About these data: all values are estimated by a machine-learned model of the named method and are neither calculated nor measured. Some random noise has been added.

With exchange and correlation described by surrogate HSE06, the association energy (positive means attraction) for neutral pair from neutral constituents for silicon incorporated on the oxygen sublattice neighboring a vacancy on the cerium sublattice (Si(O)–V(Ce)) in ceria (CeO₂) (Fm-3m, #225) is 6.6 eV.
The surrogate HSE06 result for the E_bind for neutral defects (positive = bound) of a Ca–Sc defect pair (Ca(Si)–Sc(N)) in sinoite (Si2N2O) is 4.6 eV.
Our surrogate HSE06 estimate of the pairwise binding energy for the nearest-neighbour pair of substitutional phosphorus on the S site and the iron adatom in single-layer tungsten disulfide (remark: all defects neutral) is 2.62 eV.
Note on the Cu_i-Nb_i associate in gallium antimonide: binding energy of the complex (neutral defects, positive if bound) with surrogate HSE06 is 0.86 eV.
The pair binding energy (energy of the isolated neutral defects minus that of the neutral pair) for a single indium atom replacing Te next to substitutional vanadium on the Te site in single-layer molybdenum ditelluride, according to surrogate HSE06, is about 0.8 eV.
In the case of a pair made of the N interstitial and a Sc dopant on a Si site (N$_{\mathrm{i}}$–Sc$_{\mathrm{Si}}$) in 4H-SiC (P6$_{3}$mc, hexagonal), the association energy (positive means attraction) for neutral defects from surrogate HSE06 is 1.2 eV.
Using surrogate HSE06, we find that the complex binding energy (neutral defects, isolated defects minus complex) for the (Se_O–Pd_i) defect complex in cubic yttrium(III) oxide (Ia-3) is 0.6 eV.
For In substituting for Ti next to Ge substituting for Ti in anatase TiO2 (No. 141), the binding energy E_b (energy cost of separating the pair) for neutral pair from neutral constituents at the surrogate HSE06 level of theory is 1.2 eV.
For the binding energy of the complex (> 0 is attractive) for neutral pair from neutral constituents for a nearest-neighbor Sb_N–Na_i pair in BN (F-43m), the surrogate HSE06 value is 0.11 eV.
Entry for the Zn_{Sn}–Nbᵢ complex in α-SnO: surrogate HSE06 E_b (positive means attraction) for neutral defects = about 0.9 eV.
For the binding energy (positive if they attract) (between neutral defects) of a B<sub>Sr</sub>-Pd<sub>i</sub> pair in antiferrodistortive SrTiO<sub>3</sub>, surrogate HSE06 yields 2.7 eV.
Here the binding energy (positive if they attract) (between neutral defects) for As on S's site next to Te on S's site in zinc-blende ZnS (F-43m) is given by surrogate HSE06 as 0.7 eV.
At the surrogate HSE06 level, the complex binding energy (neutral defects, positive means attraction) for a pair made of a silicon dopant on a nitrogen site and a zirconium dopant on an aluminum site in AlN is 3.3 eV.
For the Cd_Ge–Hf_Ge center in quartz-type GeO2, the binding energy of the complex (neutral pair from neutral constituents, isolated defects minus complex) expected from surrogate HSE06 is 0.3 eV.
The short answer is that the surrogate HSE06 binding energy of the complex (energy released on pairing) for neutral pair from neutral constituents for the (Si_Ga + S_i) complex in wurtzite gallium nitride (P6_3mc, no. 186) is about 2.0 eV.
Q: What is the surrogate HSE06 pair binding energy for neutral pair from neutral constituents (isolated defects minus complex) for a nearest-neighbor Se_N–Fᵢ pair in hexagonal BN? A: 4.5 eV.
